ML estimates for materials that may not exist

| Compound | Functional | Remark | Predicted Tauc gap [eV] |
|---|---|---|---|
| amorphous silicon germanium zinc zirconium oxide (Ge/(Si+Ge+Zn+Zr) = 0.25, Zn/(Si+Ge+Zn+Zr) = 0.1, Zr/(Si+Ge+Zn+Zr) = 0.06) | ML-r2SCAN with HSE06's shift | a learned potential made the glass; this method failed a lab check | 5.6 |